Estimates, from a fitted model

# ML-estimated bandgap [eV]; ML-estimated Debye temperature [kelvin]; ML-estimated bulk modulus [GPa]; ML-estimated energy of formation [eV per atom]; ML-estimated volume per atom [Å³]
PtBr4O12 is 2.5 230 22 -0.06 15.11
K0.9Li0.1F [#225] is 10.4 340 33 -2.97 18.09
Fe0.99Sc0.01I3O9 is 2.1 270 52 -0.58 14.52
Li0.05Na0.95AsSe2O8 is 4.4 320 36 -1.18 13.71
Sb0.6Bi1.4S3 is 1.3 190 34 -0.31 24.9
EuIn0.04Ga1.96Te4 is 1.2 170 27 -0.89 32.1
KY3SiSe7 is 2.3 240 49 -1.70 24.7
Tl2Se3 is 1.1 130 22 -0.23 28.1
Cs3Nb9(SO8)4 is 3.3 340 57 -2.40 15.45
Cu2Zn0.3Cd0.7SnS4 is 1.4 280 67 -0.54 20.9
Ag2Ga2SnS6 is 2.3 230 39 -0.62 22.6
Cu0.9In0.1O is 1.4 370 140 -0.85 11.33
CoIn2Se4 [I-4] is 1.4 200 37 -0.56 26.3
TlTeAsS is 1.0 140 24 -0.22 28.0
LaIn2.25Al0.75S6 is 1.9 270 57 -1.30 22.7
Na2WSe2O10 is 3.8 290 39 -1.46 13.50